Task: estimate the ML-HSE06+SOC result for Si0.15625Ge0.71875Sn0.125/Si0.8125Ge0.1875 on Si0.21875Ge0.78125(001) (remark: this method failed a lab check).
Answer: conduction band offset ΔEc (positive if lower in Si0.15625Ge0.71875Sn0.125) -0.55 eV

Task: estimate the ML-r2SCAN result for Sr3TlAlO6 (space group R-3c, rhombohedral).
Answer: shear elastic modulus 61 GPa

Task: estimate the ML-r²SCAN+rVV10 result for a-(HfO2)0.64(BaO)0.2(TiO2)0.16 (remark: a learned potential made the glass).
Answer: formation energy per atom -3.62 eV atom⁻¹

Q: What does ML-r2SCAN give for CuSbPt2Br2 (space group P42/mmc)?
A: The E_form is -0.32 eV atom⁻¹.

Q: What does ML-r²SCAN with HSE06 band edges give for a Mo3Ge/AlGaAs2 (110) Schottky junction (remark: this method failed a lab check)?
A: The electron injection barrier is 0.79 eV.

Q: What does ML-r²SCAN+rVV10 give for the (100) surface of Li22BeCl24 (space group P-42m, tetragonal)?
A: The γ_surf is 0.32 J/m².

Q: What does ML-r²SCAN+rVV10 with HSE06 band edges give for NiAl (110) in contact with corundum-type In2O3 (11−20)?
A: The electron injection barrier is -0.62 eV.

Task: estimate the ML-r²SCAN+rVV10 result for Cu2Mn4WTe8 (space group P-42m, tetragonal).
Answer: predicted energy band gap 0.48 eV